Task: estimate the ML-r²SCAN+rVV10 with HSE06 band edges result for cubic BAs(111)B contacted by cubic Co2FeAl(100), fit 2 (remark: this method failed a lab check).
Answer: n-SBH 1.34 eV

Q: What does ML-r2SCAN meta-GGA give for orthorhombic Mg7V20Hg7Mo2 in Pnma, No. 62?
A: The compression modulus is 92 GPa.

Task: estimate the ML-r²SCAN+rVV10 with HSE06 band edges result for Fm-3m MgO(100) on C2/c Nb2O5(111).
Answer: VBO (MgO relative to Nb2O5) 0.79 eV

Q: What does ML-r2SCAN meta-GGA give for cubic Pr2InCu3Sn4Ir in F-43m, No. 216?
A: The modulus of rigidity (G) is 38.3 GPa.

Task: estimate the ML-r²SCAN and r²SCAN+rVV10 result for monoclinic LiLa2US6 in P21/c, No. 14.
Answer: optical dielectric constant 6.56

Task: estimate the ML-HSE06 hybrid DFT result for K2H9C4O6 in P21/c.
Answer: estimated band gap 6.32 eV

Q: What does an ML model of the study of adsorption in HSE06 (starting from r²SCAN+rVV10's structures) give for a tetragonal NaBiSiS4(110) slab in P4/nnc, No. 126?
A: The adsorption energy E_ads of H at the HSE06 level is 0.93 eV.

Q: What does ML-r2SCAN meta-GGA give for monoclinic Fe3Pd2GeSe12 in C2/c, No. 15?
A: The estimated band gap is 0.00 eV.